Surrogate-model predictions

| formula | method | remark | result |
|---|---|---|---|
| cubic LaMg (110)/tetragonal MoO₂ (100) interface | ML-predicted r²SCAN+rVV10 | - | interface separation energy 2.71 J/m2 |
| cubic RuAl (110)/B32 LiGa (111) interface | ML-predicted r²SCAN+rVV10 | - | interface separation energy 2.54 J/m2 |
| orthorhombic Sr₂Sn (100)/hexagonal ZnO (101̄0) interface | ML-predicted r²SCAN+rVV10 | - | interface separation energy 1.61 J/m2 |
| rhombohedral As (0001)/cubic AgCl (110) interface | ML-predicted r²SCAN+rVV10 | this method failed a lab check: work of separation | interface separation energy 0.57 J/m2 |
| cubic TmAu (110)/rhombohedral RbTbS₂ (101̄4) interface | ML-predicted r²SCAN+rVV10 | this method failed a lab check: work of separation | interface separation energy 1.23 J/m2 |
| Im-3m Na(110) on Im-3m Nb(111) | ML-predicted r²SCAN+rVV10 | - | interface separation energy 1.28 J/m2 |
| orthorhombic Ag₃Sn (100)/cubic Mo₃Ge (111) interface | ML-predicted r²SCAN+rVV10 | - | interface separation energy 2.85 J/m2 |
| rhombohedral HgIn (101̄4)/hexagonal Ti (101̄0) interface | ML-predicted r²SCAN+rVV10 | - | interface separation energy 2.72 J/m2 |
| P63/mmc AuSn(10-11) on P63mc BeO(10-10) | ML-predicted r²SCAN+rVV10 | this method failed a lab check: work of separation | interface separation energy 0.55 J/m2 |
| tetragonal Pt₂Si (100)/orthorhombic SiSe₂ (100) interface | ML-predicted r²SCAN+rVV10 | this method failed a lab check: work of separation | interface separation energy 0.42 J/m2 |
| C2/c ZrMo2O8(20-1) on Pmn21 Cu2MgSiSe4(010) | ML-predicted r²SCAN+rVV10 | - | interface separation energy 0.62 J/m2 |
| cubic Si (100)/orthorhombic Sr₂Nb₂O₇ (010) interface | ML-predicted r²SCAN+rVV10 | - | interface separation energy 1.13 J/m2 |
| rhombohedral MgTiO₃ (011̄2)/tetragonal RbAgO (110) interface | ML-predicted r²SCAN+rVV10 | - | interface separation energy 0.62 J/m2 |
| monoclinic MoO₂ (100)/tetragonal CuBSe₂ (110) interface | ML-predicted r²SCAN+rVV10 | this method failed a lab check: work of separation | interface separation energy 1 J/m2 |
| W(110) on YVO4(100) (zircon structure) | ML-predicted r²SCAN+rVV10 | this method failed a lab check: a work of adhesion's change between two substrates | work of interfacial separation per unit area 1.4 J/m2 |
| bct In (101)/cubic ZrIr₃ (100) interface | ML-predicted r²SCAN+rVV10 | - | interface separation energy 3.74 J/m2 |